## Ge₂K₃O₇Sc (space group Pnma, No. 62)
ML-r²SCAN results
electron band mass: 0.51 mₑ

## As₂Ba₄Se (space group Fd-3m, No. 227)
ML-r2SCAN+rVV10 results
electron band mass: 0.38 mₑ

## Al₂CaO₆Ti (space group R3, No. 146)
ML-r²SCAN results
electron band mass: 10.3 mₑ

## B₃N₆NaSr₄ (space group Im-3m, No. 229)
ML-r²SCAN results
electron band mass: 0.40 mₑ

## Lu3Si42B5O19 (space group R-3m)
ML-r²SCAN results
electron band mass: 0.48 mₑ

## Zn3CoO4 (space group Pmn21)
ML-r2SCAN+U results
electron band mass: 0.240 mₑ

## Br₄Hg₂Rb₂Ru (space group I4/mmm, No. 139)
ML-r2SCAN+U+rVV10 results
electron band mass: 0.50 mₑ

## CsLiAgSb (space group C2/m)
ML-r2SCAN+rVV10 results
electron band mass: 0.40 mₑ

## La6TeO12 (space group I4/m)
ML-r²SCAN results
electron band mass: 0.99 mₑ

## C₆H₅Ag₂BrO₅S (space group P2₁/c, No. 14)
ML-r2SCAN+rVV10 results
electron band mass: 3.6 mₑ

## Np₂O₇Rb₂Sr (space group I4/mmm, No. 139)
ML-r²SCAN results
electron band mass: 4.6 mₑ

## Sr2CaSeS6 (space group P1)
ML-r²SCAN results
electron band mass: 0.80 mₑ

## Cs₂Se₃Si (space group C2/m, No. 12)
ML-r²SCAN results
electron band mass: 1.30 mₑ

## C12H16AgBF4N4O2 (space group P-4)
ML-r2SCAN+rVV10 results
electron band mass: 6.0 mₑ

## H₁₈O₈P₂₀ (space group P-1, No. 2)
ML-r2SCAN+rVV10 results
electron band mass: 2.67 mₑ

## BrClI (space group P1, No. 1)
ML-r2SCAN+rVV10 results
electron band mass: 1.77 mₑ

## Cu₂HfO₁₁Ta₂W (space group C2/c, No. 15)
ML-r2SCAN+U results
electron band mass: 1.87 mₑ

## Br₄CaNiO₃W (space group R3m, No. 160)
ML-r²SCAN results
electron band mass: 3.3 mₑ

## Cl₃Cs₆F₂H (space group C2/m, No. 12)
ML-r2SCAN+rVV10 results
electron band mass: 0.79 mₑ

## C7H11NO7 (space group P21)
ML-r2SCAN+rVV10 results
electron band mass: 8.4 mₑ

## F₈TeTi (space group I-42m, No. 121)
ML-r2SCAN+rVV10 results
electron band mass: 7.8 mₑ

## Au₂PRb₄Sb (space group Amm2, No. 38)
ML-r2SCAN+rVV10 results
electron band mass: 0.38 mₑ

## niobium oxide phosphate (space group C2/c, No. 15)
ML-r²SCAN results
electron band mass: 1.62 mₑ

## C12H16CdRu2O8 (space group R3m)
ML-r2SCAN+rVV10 results
electron band mass: 6.9 mₑ

## Cr₃Ge₃O₁₆Te₂ (space group I-42d, No. 122)
ML-r2SCAN+U results
electron band mass: 2.76 mₑ

## CeO₆Sn₂ (space group P4₂/mnm, No. 136)
ML-r2SCAN+U results
electron band mass: 24.4 mₑ

## Br₁₀Cl₅Nd₆O₆Sm₃ (space group Pnma, No. 62)
ML-r2SCAN+rVV10 results
electron band mass: 4.6 mₑ

## CrI₆RbSc (space group P312, No. 149)
ML-r2SCAN+U+rVV10 results
electron band mass: 7.1 mₑ

## Ca(NF₂SO₃)₂·4H₂O (space group C2/c, No. 15)
ML-r2SCAN+rVV10 results
electron band mass: 3.3 mₑ

## P₂RuSi₃ (space group P1, No. 1)
ML-r²SCAN results
electron band mass: 0.43 mₑ

## InKSe₂ (space group C2/c, No. 15)
ML-r2SCAN+rVV10 results
electron band mass: 0.258 mₑ

## C₁₂H₁₃BrO₃ (space group P2₁, No. 4)
ML-r2SCAN+rVV10 results
electron band mass: 7.3 mₑ